A fitted model's guesses for real and hypothetical materials

compound, space group, case, method, remark, result
"L-Mg2NF(101) grown on cubic InP(110), fit 3", -, -, ML-r²SCAN+rVV10 with HSE06 band edges, -, VBO (film − the substrate) -0.6 eV
CaPdIrGe2, I-4m2, -, ML-DFT (r2SCAN), -, ΔEf -0.7 eV atom⁻¹
orthorhombic AgInTe2, Pna21, Ag monovacancy, ML-hybrid DFT (HSE06), further charges may be stable, acceptor ionization energy (0/−) 0.0 eV
Au3Ru on amorphous SiO2, -, -, ML-DFT (r2SCAN), a learned potential made the glass, unrelaxed work of separation 0.1 J/m^2
tetragonal LaYAu2N4, I-42d, -, ML-r²SCANh, without LO-TO splitting, highest phonon wavenumber at q = 0 (without LO–TO splitting) 782 cm^-1
amorphous Sb8Te92, -, -, an ML model of a learned potential, -, density 6.0 g cm⁻³
ZnO(11−20)/NiAl(110) interface, -, -, ML-r²SCAN+rVV10, this method failed a lab check, W_sep 1.6 J/m^2
CuZn(110) on C(110) (diamond structure), -, -, ML-r²SCAN+rVV10, this method failed a lab check, W_sep 3.3 J/m^2
amorphous SiO2/HfO2 with an oxide layer of 75% Al and 25% Sc, -, -, ML-DFT (r2SCAN), a learned potential made the glass; this method failed a lab check; the HfO2 is largely crystalline, change in threshold voltage 0.07 V
LaScO3/CaSnO3 on LaAlO3(001), -, -, an ML model of a dielectric-dependent hybrid + SOC, this method failed a lab check, VBO (first layer − the second layer) 1.0 eV
tetragonal MnPt12Cu3, P4/mmm, -, ML-DFT (r2SCAN), -, estimated energy gap 0.0 eV
monoclinic Cs3ReN3, P21/c, -, ML-DFT (r2SCAN), -, ΔEf -0.5 eV atom⁻¹
PbZrO3–AgNbO3 heterointerface on PrScO3(001), -, -, an ML model of a dielectric-dependent hybrid + SOC, this method failed a lab check, VBO (first layer − the second layer) 0.1 eV
Nowotny–Juza LiZnP(110) grown on ilmenite-type CaSnO3(10-14), -, -, ML-r²SCAN+rVV10 with HSE06 band edges, -, VBO (film − the substrate) 3.5 eV
ZnO–InAlN (31.25% In) heterointerface on GaN(0001), -, -, ML-HSE06 + SOC, this method failed a lab check, CBO (second layer − the first layer) 0.2 eV
VIr3/AlGaN2(0001), -, -, ML-r²SCAN with HSE06 band edges, this method failed a lab check, n-type Schottky barrier 2.3 eV
I41md NbAs(103) on I4/mmm Ti3Te2(001), -, -, ML-r²SCAN+rVV10, this method failed a lab check, W_sep 0.4 J/m^2
cubic Y3InGa6Ir2, Fm-3m, -, ML-PBEsol + SOC, -, electron-phonon resistivity at 300 K 64 μΩ cm
orthorhombic C4H7AgN2S3, C2221, -, ML-r²SCAN+rVV10, -, electron effective mass 2.6 mₑ
La2AuGe, P21/m, -, ML-DFT (r2SCAN), -, incompressibility 64 GPa
Gd2NbO2, I4/mmm, "neutral Gd vacancy, Gd-rich", ML-DFT (r2SCAN), -, formation energy E_f 3.4 eV
monoclinic Sr4In2SnSe3O5, C2/c, -, ML-r²SCAN and r²SCAN+rVV10, -, optical permittivity ε_opt 5.4
tetragonal ScAlSi4Ni6O17, P42/m, -, ML-DFT (r2SCAN), -, static k value 9
Sr6ZrO8, Fm-3m, "Ge on Zr's site, in the growth that favours it most", ML-r²SCAN with HSE06 band edges, further charges may be stable, defect formation energy with EF halfway between the VBM and CBM 1.3 eV